Estimated by a model fitted to DFT

At the ML-predicted r²SCAN+rVV10 level, Zr5Ge3(10-10) [P6_3/mcm]/XeF2(101) [I4/mmm] (remark: this method failed a lab check: work of separation) shows an ideal work of separation (W_sep) of 5.59 J/m2.
At the ML-predicted r²SCAN+rVV10 level, NbAu2(10-11) [P6/mmm]/Cu15Si4(110) [I-43d] shows an ideal work of separation (W_sep) of 3.12 J/m2.
At the ML-predicted r²SCAN+rVV10 level, BaTiO3(210) [P4mm]/TlBiS2(10-14) [R-3m] shows an ideal work of separation (W_sep) of 1.13 J/m2.
According to ML-predicted r²SCAN+rVV10, I4/mmm OsAl2(001) on Pn-3m SiC2N4(100) has an ideal work of separation (W_sep) of 1.65 J/m2.